Machine-learning estimates, not calculations

Within ML-predicted r2SCAN+rVV10, the cubic LaSn₃(100)/fcc Cu(111) interface is found to have an ideal work of separation (W_sep) of 2.21 J/m2.
Within ML-predicted r2SCAN+rVV10, the hexagonal Sc₂O₂S(0001)/hexagonal WS₂(0001) interface is found to have an ideal work of separation (W_sep) of 0.29 J/m2.
the rhombohedral Fe₂O₃(0001)/trigonal BaMg₂P₂(0001) interface was studied in ML-predicted r2SCAN+rVV10, where its ideal work of separation (W_sep) equals 2.06 J/m2.
Within ML-predicted r2SCAN+rVV10, Pnnm RuSb2(101) on Fm-3m Li3Sb(100) is found to have an ideal work of separation (W_sep) of 1.55 J/m2.
Within ML-predicted r2SCAN+rVV10, Cmmm Ta5B6(111) on I41/amd Mo2N(001) is found to have an ideal work of separation (W_sep) of 3.75 J/m2.
a film of Mg(0001) on SiO₂(100) (rutile type) was studied in ML-predicted r2SCAN+rVV10 (remark: this method failed a lab check: a work of adhesion's change between two substrates), where its separation work equals 0.47 J/m2.
the orthorhombic LaRh(010)/hexagonal Zn(0001) interface was studied in ML-predicted r2SCAN+rVV10, where its ideal work of separation (W_sep) equals 1.76 J/m2.
Within ML-predicted r2SCAN+rVV10, the hexagonal Tc(0001)/tetragonal TiSb₂(110) interface is found to have an ideal work of separation (W_sep) of 3.01 J/m2.
Within ML-predicted r2SCAN+rVV10, the monoclinic Ta₂Se₃(101̄)/hexagonal NaO(101̄0) interface (remark: this method failed a lab check: work of separation) is found to have an ideal work of separation (W_sep) of 0.78 J/m2.
Within ML-predicted r2SCAN+rVV10, the cubic ScS(100)/monoclinic Sr₂Ru₃O₁₀(100) interface is found to have an ideal work of separation (W_sep) of 3.3 J/m2.
the tetragonal Hf₂Ge(112)/monoclinic TaTe₂(201̄) interface was studied in ML-predicted r2SCAN+rVV10, where its ideal work of separation (W_sep) equals 1.71 J/m2.
Within ML-predicted r2SCAN+rVV10, P63/mmc Ti3SiC2(0001) on Immm Ti3B4(001) is found to have an ideal work of separation (W_sep) of 4.11 J/m2.